Machine-learning estimates, not calculations

At the ML-r2SCAN+rVV10 level, Mo(110) on top of V-terminated V3Si(111) (A15 structure) (remark: this method has passed no lab check, and failed one on pairs that react) shows a work of separation of 4.84 J/m². According to ML-r2SCAN+rVV10, the CuSe2(010) [Pnnm]/ZrO2(100) [Pca2_1] interface (remark: this method failed a lab check: work of separation) has a work of separation of 0.42 J/m². At the ML-r2SCAN+rVV10 level, the NbPd3(001) [I4/mmm]/ZrSe2(0001) [P-3m1] interface (remark: this method failed a lab check: work of separation) shows a work of separation of 1.49 J/m². According to ML-r2SCAN+rVV10, Ce(111) on B-ended VB2(0001) (aluminium diboride structure) (remark: this method has passed no lab check, and failed one on pairs that react) has a work of separation of 4.48 J/m². At the ML-r2SCAN+rVV10 level, the K3As(0001) [P6_3/mmc]/HfSe2(0001) [P-3m1] interface shows a work of separation of 0.52 J/m². At the ML-r2SCAN+rVV10 level, the Co(10-10) [P6_3/mmc]/PtGe(001) [Pnma] interface shows a work of separation of 2.92 J/m². According to ML-r2SCAN+rVV10, Hf(0001) on top of Al-terminated Ti2AlN(0001) (211 MAX structure) (remark: this method has passed no lab check, and failed one on pairs that react) has a work of separation of 3.61 J/m². According to ML-r2SCAN+rVV10, the Cu3Au(100) [Pm-3m]/AlB2(0001) [P6/mmm] interface has a work of separation of 3.61 J/m². According to ML-r2SCAN+rVV10, P4/mbm Ta3B2(111) on Pm-3m BaMoO3(100) has a work of separation of 3.32 J/m². At the ML-r2SCAN+rVV10 level, the MgPd(100) [Pm-3m]/Sb2Te3(0001) [R-3m] interface (remark: this method failed a lab check: work of separation) shows a work of separation of 1.33 J/m². According to ML-r2SCAN+rVV10, Fm-3m PtIn2(111) on Fd-3m YPt2(100) has a work of separation of 2.45 J/m². According to ML-r2SCAN+rVV10, Pt(111) on top of ZrO2(101) (tetragonal zirconia structure) (remark: this method failed a lab check: a work of adhesion's change between two substrates) has a work of separation of 1.29 J/m². According to ML-r2SCAN+rVV10, Fm-3m ErAs(100) on P21/c Ca3WO6(10-1) (remark: this method failed a lab check: work of separation) has a work of separation of 1.17 J/m². At the ML-r2SCAN+rVV10 level, the ScGe2(010) [Cmcm]/KCl(110) [Fm-3m] interface (remark: this method failed a lab check: work of separation) shows a work of separation of 0.37 J/m². According to ML-r2SCAN+rVV10, the AgGaTe2(110) [I-42d]/RbNdS2(10-14) [R-3m] interface has a work of separation of 0.44 J/m². According to ML-r2SCAN+rVV10, the RuB2(001) [Pmmn]/BaWO4(001) [I4_1/a] interface (remark: this method failed a lab check: work of separation) has a work of separation of 0.93 J/m². According to ML-r2SCAN+rVV10, CuZn(110) on VN(001) (rock salt structure) (remark: this method has passed no lab check, and failed one on pairs that react) has a work of separation of 1.55 J/m². According to ML-r2SCAN+rVV10, the PtF4(110) [Fdd2]/Ca2SnO4(010) [Pbam] interface has a work of separation of 2.39 J/m². At the ML-r2SCAN+rVV10 level, the BaAg2(011) [Imma]/InP(110) [F-43m] interface (remark: this method failed a lab check: work of separation) shows a work of separation of 1.13 J/m². According to ML-r2SCAN+rVV10, the Pd2B(101) [Pnnm]/B6O(01-12) [R-3m] interface (remark: this method failed a lab check: work of separation) has a work of separation of 2.85 J/m². At the ML-r2SCAN+rVV10 level, the LaRh2(110) [Fd-3m]/TbHg(110) [Pm-3m] interface shows a work of separation of 3.07 J/m². At the ML-r2SCAN+rVV10 level, the Mg(10-10) [P6_3/mmc]/V2C(010) [Pbcn] interface shows a work of separation of 2.71 J/m². According to ML-r2SCAN+rVV10, Ir(001) on top of WSi2(001) (molybdenum disilicide structure) (remark: this method has passed no lab check, and failed one on pairs that react) has a work of separation of 5.39 J/m². At the ML-r2SCAN+rVV10 level, the La4Ti3O12(10-14) [R-3]/BiOBr(001) [P4/nmm] interface shows a work of separation of 0.33 J/m². At the ML-r2SCAN+rVV10 level, the MoSi2(101) [I4/mmm]/CaGa4O7(20-1) [C2/c] interface (remark: this method failed a lab check: work of separation) shows a work of separation of 2.02 J/m². According to ML-r2SCAN+rVV10, Im-3m Mo(110) on Pbcn V2C(110) has a work of separation of 5.06 J/m². At the ML-r2SCAN+rVV10 level, the Ni3Si(100) [Pm-3m]/TaIr3(100) [Pm-3m] interface shows a work of separation of 5.7 J/m². At the ML-r2SCAN+rVV10 level, P6/mmm SrAg5(10-10) on P63/mmc InSe(0001) (remark: this method failed a lab check: work of separation) shows a work of separation of 0.82 J/m². According to ML-r2SCAN+rVV10, C2/m TaSb2(10-1) on Pm-3m ZrRh3(111) has a work of separation of 2.59 J/m². At the ML-r2SCAN+rVV10 level, the SrSn(010) [Cmcm]/Ba2ZnO3(001) [C2/c] interface (remark: this method failed a lab check: work of separation) shows a work of separation of 1.02 J/m². At the ML-r2SCAN+rVV10 level, the BaS3(001) [P-42_1m]/RbCaF3(100) [Pm-3m] interface shows a work of separation of 0.35 J/m². At the ML-r2SCAN+rVV10 level, Pm-3m NbIr3(110) on Pnma CaSnO3(100) (remark: this method failed a lab check: work of separation) shows a work of separation of 3.03 J/m².